Surrogate-model predictions

## Fm-3m Pt(100) on P63/mmc Ru2B3(10-12)
ML-r2SCAN+rVV10 results
work per unit area to separate the interface into two free surfaces: 5.03 J/m²

## Pmc21 AlInN2(100) [wurtzite (11-20)] on P-4m2 AlGaAs2(112) [zincblende (110)]
ML-r2SCAN+rVV10 results
work per unit area to separate the interface into two free surfaces: 1.52 J/m²

## cubic C(110)/Sr2PdO3(001)
ML-r2SCAN+rVV10 results
work per unit area to separate the interface into two free surfaces: 0.69 J/m²

## P-6m2 MoP(10-10) on P2/c InNbO4(010)
ML-r2SCAN+rVV10 results
remark: this method failed a lab check: work of separation
work per unit area to separate the interface into two free surfaces: 1 J/m²

## P3121 GaAsO4(01-12) on Pm-3m CsCl(110)
ML-r2SCAN+rVV10 results
work per unit area to separate the interface into two free surfaces: 0.33 J/m²

## Fm-3m Au(110) on I4/mmm HfH2(101)
ML-r2SCAN+rVV10 results
work per unit area to separate the interface into two free surfaces: 2.62 J/m²

## In(001)/LiTl(100)
ML-r2SCAN+rVV10 results
work per unit area to separate the interface into two free surfaces: 1.36 J/m²

## Na(110) on K-ended KMgF3(001) (cubic perovskite structure)
ML-r2SCAN+rVV10 results
remark: this method failed a lab check: a work of adhesion's change between two substrates
reversible work per unit area to separate the interface into two free surfaces: 0.2 J/m²

## CoAsS(010)/CuBr(100)
ML-r2SCAN+rVV10 results
work per unit area to separate the interface into two free surfaces: 0.92 J/m²

## Fm-3m Pd(110) on P63/mmc Sc2O2S(0001)
ML-r2SCAN+rVV10 results
remark: this method failed a lab check: work of separation
work per unit area to separate the interface into two free surfaces: 1.22 J/m²

## MoC(10-10)/LaCuOSe(100)
ML-r2SCAN+rVV10 results
remark: this method failed a lab check: work of separation
work per unit area to separate the interface into two free surfaces: 1.34 J/m²

## BaMoO3(100)/HoHg(110)
ML-r2SCAN+rVV10 results
work per unit area to separate the interface into two free surfaces: 2.53 J/m²

## Ti5Si4(001)/LaMg(110)
ML-r2SCAN+rVV10 results
work per unit area to separate the interface into two free surfaces: 2.53 J/m²

## Pb(100)/NaI(100)
ML-r2SCAN+rVV10 results
remark: this method failed a lab check: work of separation
work per unit area to separate the interface into two free surfaces: 0.26 J/m²

## Fm-3m HoTe(100) on P63/mcm Nb5N6(0001)
ML-r2SCAN+rVV10 results
work per unit area to separate the interface into two free surfaces: 1.68 J/m²

## Ca(111)/FeB-structured HfSi(111)
ML-r2SCAN+rVV10 results
remark: this method has passed no lab check, and failed one on pairs that react
reversible work per unit area to separate the interface into two free surfaces: 1.92 J/m²